# Machine-learning estimates for real and hypothetical materials (not simulated directly)

Ba2Te3 (I41/amd) by ML-r2SCAN+rVV10 (remark: without LO-TO splitting) => highest optical phonon frequency at Γ 143 1/cm
Ba2MgP2 (Cmc21) by ML-HSEsol (remark: without LO-TO splitting) => highest optical phonon frequency at Γ 304 1/cm
NiCaSr3O6 (R-3c) by ML-r2SCAN (remark: without LO-TO splitting) => highest optical phonon frequency at Γ 571 1/cm
Ni4BaO5 (P4/n) by ML-HSEsol (remark: without LO-TO splitting) => highest optical phonon frequency at Γ 680 1/cm
BaMgC2N4 (Pbca) by ML-r2SCAN (remark: without LO-TO splitting) => highest optical phonon frequency at Γ 2158 1/cm
Ag3KS2 (C2/m) by ML-r2SCAN (remark: without LO-TO splitting) => highest optical phonon frequency at Γ 264 1/cm
C5H5NO3S (P3) by ML-r2SCAN (remark: without LO-TO splitting) => highest optical phonon frequency at Γ 3280 1/cm
MgAl3As3S (Pmn21) by ML-HSEsol (remark: without LO-TO splitting) => highest optical phonon frequency at Γ 426 1/cm
NiMgY2O6 (C2/m) by ML-r2SCAN+U (remark: without LO-TO splitting) => highest optical phonon frequency at Γ 680 1/cm
VNa3OS3 (Pnma) by ML-r2SCAN (remark: without LO-TO splitting) => highest optical phonon frequency at Γ 895 1/cm
TiCrLaSrO6 (P21) by ML-r2SCAN+U (remark: without LO-TO splitting) => highest optical phonon frequency at Γ 790 1/cm
Cs3NpO4(ONa)2·3H2O (C2/c) by ML-r2SCAN (remark: without LO-TO splitting) => highest optical phonon frequency at Γ 3711 1/cm